Estimated by a model fitted to DFT

## P4/mmm PdHg(101) on P2/c InTaO4(010)
ML-estimated r²SCAN+rVV10 results
remark: this method failed a lab check: work of separation
work of separation W_sep: 0.9 J m-2

## I-42d CuPN2(110) on R-3m Sb2Te3(0001)
ML-estimated r²SCAN+rVV10 results
work of separation W_sep: 0.5 J m-2

## orthorhombic ScGe2 (010) grown on monoclinic ZrSe3 (001)
ML-estimated r²SCAN+rVV10 results
remark: this method failed a lab check: work of separation
work of separation W_sep: 1.9 J m-2

## C2/m TaAs2(10-1) on Fm-3m Ir(100)
ML-estimated r²SCAN+rVV10 results
work of separation W_sep: 3.5 J m-2

## P6/mmm ScB2(10-11) on Cmc21 Si2N2O(010)
ML-estimated r²SCAN+rVV10 results
remark: this method failed a lab check: work of separation
work of separation W_sep: 2.7 J m-2

## Pnma LaBO3(011) on R-3m Bi2GeTe4(0001)
ML-estimated r²SCAN+rVV10 results
work of separation W_sep: 0.3 J m-2

## orthorhombic Ta5B6 (010) grown on tetragonal ZrO2 (001)
ML-estimated r²SCAN+rVV10 results
remark: this method failed a lab check: work of separation
work of separation W_sep: 1.7 J m-2

## Au (111) on top of Al2SiO5 (101)
ML-estimated r²SCAN+rVV10 results
remark: this method failed a lab check: a work of adhesion's change between two substrates
work of separation W_sep: 0.4 J m-2

## rhombohedral GeTe (11-20) grown on cubic NbRuSb (110)
ML-estimated r²SCAN+rVV10 results
work of separation W_sep: 2.1 J m-2

## monoclinic Nb6C5 (110) grown on hexagonal MnAs (10-11)
ML-estimated r²SCAN+rVV10 results
work of separation W_sep: 2.8 J m-2

## tetragonal Mo5Si3 (110) grown on cubic K2SnCl6 (100)
ML-estimated r²SCAN+rVV10 results
remark: this method failed a lab check: work of separation
work of separation W_sep: 0.7 J m-2

## NaTl-type LiGa (111) grown on rhombohedral B6As (10-11)
ML-estimated r²SCAN+rVV10 results
remark: this method failed a lab check: work of separation
work of separation W_sep: 2 J m-2

## P-3m1 AgScSe2(10-12) on Pnma SrCaSi(001)
ML-estimated r²SCAN+rVV10 results
work of separation W_sep: 1.2 J m-2

## fcc Pt (100) grown on orthorhombic TiSi (210)
ML-estimated r²SCAN+rVV10 results
work of separation W_sep: 4.9 J m-2

## CsCl-type YbIn (110) grown on TiO2 (101) [I41/amd]
ML-estimated r²SCAN+rVV10 results
remark: this method failed a lab check: work of separation
work of separation W_sep: 1.8 J m-2

## fcc Au (110) grown on TiSi2 (021) [Cmcm]
ML-estimated r²SCAN+rVV10 results
work of separation W_sep: 2.6 J m-2

## Al (001) on top of MgWO4 (010)
ML-estimated r²SCAN+rVV10 results
remark: this method failed a lab check: a work of adhesion's change between two substrates
work of separation W_sep: 0.7 J m-2

## Pm-3m ThRh3(100) on P42/mnm MnO2(100)
ML-estimated r²SCAN+rVV10 results
remark: this method failed a lab check: work of separation
work of separation W_sep: 2.8 J m-2

## hexagonal Cr2AlC (0001) grown on β-NaN3 (01-12)
ML-estimated r²SCAN+rVV10 results
remark: this method failed a lab check: work of separation
work of separation W_sep: 0.5 J m-2

## Cmcm Sr2Ta2O7(010) on Fm-3m Mg2Si(110)
ML-estimated r²SCAN+rVV10 results
work of separation W_sep: 0.7 J m-2

## hexagonal Nb4AlC3 (0001) grown on β-W (100)
ML-estimated r²SCAN+rVV10 results
work of separation W_sep: 5.3 J m-2

## cubic V3Si (100) grown on tetragonal K2MgH4 (001)
ML-estimated r²SCAN+rVV10 results
remark: this method failed a lab check: work of separation
work of separation W_sep: 0.8 J m-2

## hexagonal WC (10-10) grown on cubic LiBr (110)
ML-estimated r²SCAN+rVV10 results
remark: this method failed a lab check: work of separation
work of separation W_sep: 0.3 J m-2

## AlB2-type YbSi2 (11-20) grown on NaCl-type LiH (100)
ML-estimated r²SCAN+rVV10 results
remark: this method failed a lab check: work of separation
work of separation W_sep: 0.6 J m-2

## P63/mcm Ta5N6(0001) on Fm-3m Na2Te(111)
ML-estimated r²SCAN+rVV10 results
remark: this method failed a lab check: work of separation
work of separation W_sep: 1.7 J m-2

## Ir (111) on top of tetragonal zirconia-type ZrO2 (001)
ML-estimated r²SCAN+rVV10 results
remark: this method failed a lab check: a work of adhesion's change between two substrates
work of separation W_sep: 1.4 J m-2

## cubic MgS (100) grown on monoclinic BiVO4 (11-1)
ML-estimated r²SCAN+rVV10 results
work of separation W_sep: 0.5 J m-2

## B2 ErMg (110) grown on monoclinic Cu2GeS3 (010)
ML-estimated r²SCAN+rVV10 results
remark: this method failed a lab check: work of separation
work of separation W_sep: 2.7 J m-2

## Cu3Au-type PaIr3 (111) grown on cubic AlAs (110)
ML-estimated r²SCAN+rVV10 results
remark: this method failed a lab check: work of separation
work of separation W_sep: 2.5 J m-2

## oP10-CrB4 (100) grown on cubic TiRu (110)
ML-estimated r²SCAN+rVV10 results
work of separation W_sep: 5.5 J m-2

## Fm-3m GdSb(100) on P63/mmc Pm(0001)
ML-estimated r²SCAN+rVV10 results
work of separation W_sep: 2.3 J m-2

## Fm-3m Ir(100) on R-3c LaAlO3(01-12)
ML-estimated r²SCAN+rVV10 results
remark: this method failed a lab check: work of separation
work of separation W_sep: 1.7 J m-2